Estimates for ideal, clean interfaces

* LuRh$_2$ (100) (Fd$\bar{3}$m)/Ni$_3$Si (100) (Pm$\bar{3}$m) interface: estimated r²SCAN+rVV10 work of separation 3.9 J/m^2
* CuAl (11$\bar{2}$) (C2/m)/NdZn (110) (Pm$\bar{3}$m) interface: estimated r²SCAN+rVV10 work of separation 2.5 J/m^2
* Ca$_2$Si (001) (Pnma)/KMgF$_3$ (100) (Pm$\bar{3}$m) interface: estimated r²SCAN+rVV10 work of separation 0.8 J/m^2
* Fe$_3$Al$_2$Si$_4$ (001) (Cmcm)/NbIr (100) (P4/mmm) interface: estimated r²SCAN+rVV10 work of separation 5.1 J/m^2
* Pm-3m ErMg(100) on Pm-3m Ni3Si(100): estimated r²SCAN+rVV10 work of separation 3.9 J/m^2
* LaLuO$_3$ (001) (Pnma)/SrSnO$_3$ (001) (Pnma) interface: estimated r²SCAN+rVV10 work of separation 2.9 J/m^2
* Cmcm CaAg(001) on P63/mmc C(0001): estimated r²SCAN+rVV10 work of separation 0.7 J/m^2
* RbDyS$_2$ (0001) (R$\bar{3}$m)/ZrO$_2$ (111) (Fm$\bar{3}$m) interface: estimated r²SCAN+rVV10 work of separation 0.2 J/m^2